Machine-learning estimates, not calculations

| crystal | theory | remark | work of separation [J/m²] |
|---|---|---|---|
| P4/mmm Sr2Nb5O9(001) on I4/mcm CuAl2(110) | ML-r2SCAN+rVV10 | - | 1.6 |
| Si (100) [Fd-3m]/Bi2TeO5 (100) [Aem2] stack | ML-r2SCAN+rVV10 | - | 1.8 |
| Pt2Ge (10-10) [P-62m]/YPt2 (100) [Fd-3m] stack | ML-r2SCAN+rVV10 | - | 3.6 |
| P4/mmm PdHg(110) on Fm-3m CdF2(111) | ML-r2SCAN+rVV10 | this method failed a lab check: work of separation | 0.5 |
| CuAu (101) on a VC (001) substrate | ML-r2SCAN+rVV10 | this method has passed no lab check, and failed one on pairs that react | 2 |
| I41md TaP(101) on P-6m2 WC(11-20) | ML-r2SCAN+rVV10 | - | 3.7 |
| NiB (111) [Cmcm]/GeSe (100) [Pnma] stack | ML-r2SCAN+rVV10 | this method failed a lab check: work of separation | 0.7 |
| P-3m1 Mg3Sb2(0001) on F-43m BN(111)A | ML-r2SCAN+rVV10 | - | 1.7 |